Formula; Space group; Theory; Plasma frequency [eV]
Ru₂InSn intermetallic; Fm3̄m, cubic; ML-r2SCAN; 5.72
VMnNi₆ intermetallic; P4/mmm, tetragonal; ML-r2SCAN; 2.76
Zn8Pt2Sn; C2/m; ML-r2SCAN; 5.81
yttrium zinc silicide (YZn₁₁Si); C2/m, monoclinic; ML-r2SCAN; 5.42
Y₂NiIn₇ intermetallic; Imm2, orthorhombic; ML-r2SCAN; 3.66
ScHfCoIr intermetallic; F4̄3m, cubic; ML-r2SCAN; 4.14
La₂ScIr₃Ga₄ intermetallic; P4̄m2, tetragonal; ML-r2SCAN; 3.57
YLa2Mo; R3m; ML-r2SCAN; 2.56
NbNi₂Rh₂ intermetallic; Pbam, orthorhombic; ML-r2SCAN; 3.62
TiSi₂C; P4/mmm, tetragonal; ML-r2SCAN; 5.25
manganese gallium germanide (Mn₄GaGe); P2/m, monoclinic; ML-r2SCAN; 2.90
CaMgIn₂ intermetallic; Fm3̄m, cubic; ML-r2SCAN; 6.66
Zr₆Ir₅Ag intermetallic; Immm, orthorhombic; ML-r2SCAN; 4.23
La₂SbP; P4/mmm, tetragonal; ML-r2SCAN; 0.99
yttrium scandium magnesium germanide (YScMgGe₂); I4̄m2, tetragonal; ML-r2SCAN; 2.74
Ba₃CaMg₁₅Zr₉Au; P6̄m2, hexagonal; ML-r2SCAN; 1.95